Properties predicted by machine learning (not first-principles results).

Q: What does ML-r2SCAN meta-GGA give for a crystalline ZrMoC2/a-Al2O3 gate stack (remark: a learned potential made the glass; this method failed a lab check)?
A: The effective work function is 3.94 eV.

Task: estimate the ML-r2SCAN meta-GGA result for an AuCu/a-HfO2 gate stack (remark: a learned potential made the glass; this method failed a lab check).
Answer: effective work function 4.43 eV

Q: What does ML-r2SCAN meta-GGA give for an AgV/a-SiO2 gate stack (remark: a learned potential made the glass; this method failed a lab check)?
A: The effective work function is 3.90 eV.

Q: What does ML-r2SCAN meta-GGA give for a Bi3Ir/a-ZrO2 gate stack (remark: a learned potential made the glass; this method failed a lab check)?
A: The effective work function is 4.30 eV.

Q: What does ML-r2SCAN meta-GGA give for a crystalline Hf3WZr4/a-HfO2 gate stack (remark: a learned potential made the glass; this method failed a lab check)?
A: The effective work function is 3.53 eV.

Q: What does ML-r2SCAN meta-GGA give for an Os3Ag/a-HfSiO4 gate stack, with 2 interfacial O atoms per nm² (remark: a learned potential made the glass; this method failed a lab check)?
A: The effective work function is 4.85 eV.

Q: What does ML-r2SCAN meta-GGA give for largely disordered PbTi on amorphous Al2O3 with 7 O/nm² between them (remark: a learned potential made the glass; this method failed a lab check)?
A: The effective work function is 4.42 eV.

Q: What does ML-r2SCAN meta-GGA give for a Cu3W/a-SiO2 gate stack (remark: a learned potential made the glass; this method failed a lab check)?
A: The effective work function is 4.02 eV.

Q: What does ML-r2SCAN meta-GGA give for a crystalline Ta3Nb/a-HfSiO4 gate stack (remark: a learned potential made the glass; this method failed a lab check)?
A: The effective work function is 4.11 eV.

Q: What does ML-r2SCAN meta-GGA give for Tc3Ir on amorphous SiO2 (remark: a learned potential made the glass; this method failed a lab check)?
A: The effective work function is 4.33 eV.

Q: What does ML-r2SCAN meta-GGA give for a crystalline Rh3Hf/a-Al2O3 gate stack (remark: a learned potential made the glass; this method failed a lab check)?
A: The effective work function is 4.54 eV.

Q: What does ML-r2SCAN meta-GGA give for a TcZr/a-Al2O3 gate stack (remark: a learned potential made the glass; this method failed a lab check)?
A: The effective work function is 3.74 eV.

Q: What does ML-r2SCAN meta-GGA give for MgPb on amorphous HfSiO4 with 4.5 O/nm² between them (remark: a learned potential made the glass; this method failed a lab check)?
A: The effective work function is 4.13 eV.

Q: What does ML-r2SCAN meta-GGA give for an InW/a-Al2O3 gate stack, with 4.5 interfacial O atoms per nm² (remark: a learned potential made the glass; this method failed a lab check)?
A: The effective work function is 4.60 eV.

Q: What does ML-r2SCAN meta-GGA give for a crystalline Hf3TiC4/a-HfO2 gate stack (remark: a learned potential made the glass; this method failed a lab check)?
A: The effective work function is 4.68 eV.

Task: estimate the ML-r2SCAN meta-GGA result for a Cd3W/a-ZrO2 gate stack (remark: a learned potential made the glass; this method failed a lab check).
Answer: effective work function 3.90 eV

Task: estimate the ML-r2SCAN meta-GGA result for AlLa on amorphous Al2O3 (remark: a learned potential made the glass; this method failed a lab check).
Answer: effective work function 3.37 eV

Task: estimate the ML-r2SCAN meta-GGA result for a crystalline Mo3Pd/a-HfSiO4 gate stack, with 7 interfacial O atoms per nm² (remark: a learned potential made the glass; this method failed a lab check).
Answer: effective work function 5.06 eV

Q: What does ML-r2SCAN meta-GGA give for a Hf3Bi/a-SiO2 gate stack (remark: a learned potential made the glass; this method failed a lab check)?
A: The effective work function is 3.98 eV.

Q: What does ML-r2SCAN meta-GGA give for a HfRe/a-SiO2 gate stack (remark: a learned potential made the glass; this method failed a lab check)?
A: The effective work function is 3.71 eV.

Q: What does ML-r2SCAN meta-GGA give for a crystalline HfN/a-HfO2 gate stack, with 4.5 interfacial O atoms per nm² (remark: a learned potential made the glass; this method failed a lab check)?
A: The effective work function is 3.78 eV.

Task: estimate the ML-r2SCAN meta-GGA result for SrTi on amorphous HfSiO4 with 7 O/nm² between them (remark: a learned potential made the glass; this method failed a lab check).
Answer: effective work function 3.61 eV

Task: estimate the ML-r2SCAN meta-GGA result for a Re3Cr/a-ZrO2 gate stack (remark: a learned potential made the glass; this method failed a lab check).
Answer: effective work function 4.20 eV

Q: What does ML-r2SCAN meta-GGA give for a crystalline Ti3HfC4/a-Al2O3 gate stack, with 7 interfacial O atoms per nm² (remark: a learned potential made the glass; this method failed a lab check)?
A: The effective work function is 4.21 eV.

Task: estimate the ML-r2SCAN meta-GGA result for a Bi3Mn/a-HfO2 gate stack, with 2 interfacial O atoms per nm² (remark: a learned potential made the glass; this method failed a lab check).
Answer: effective work function 4.68 eV

Q: What does ML-r2SCAN meta-GGA give for Nb3Al on amorphous HfO2 (remark: a learned potential made the glass; this method failed a lab check)?
A: The effective work function is 3.70 eV.

Q: What does ML-r2SCAN meta-GGA give for a crystalline PdRu/a-Al2O3 gate stack (remark: a learned potential made the glass; this method failed a lab check)?
A: The effective work function is 5.04 eV.

Q: What does ML-r2SCAN meta-GGA give for a Sn3Pt/a-HfO2 gate stack (remark: a learned potential made the glass; this method failed a lab check)?
A: The effective work function is 4.29 eV.

Task: estimate the ML-r2SCAN meta-GGA result for a Nb3Mo/a-Al2O3 gate stack (remark: a learned potential made the glass; this method failed a lab check).
Answer: effective work function 3.89 eV

Q: What does ML-r2SCAN meta-GGA give for a TaTc/a-SiO2 gate stack (remark: a learned potential made the glass; this method failed a lab check)?
A: The effective work function is 4.06 eV.

Task: estimate the ML-r2SCAN meta-GGA result for a SnMn/a-HfO2 gate stack (remark: a learned potential made the glass; this method failed a lab check).
Answer: effective work function 4.37 eV

Q: What does ML-r2SCAN meta-GGA give for a Ta3In/a-ZrO2 gate stack, with 4.5 interfacial O atoms per nm² (remark: a learned potential made the glass; this method failed a lab check)?
A: The effective work function is 3.98 eV.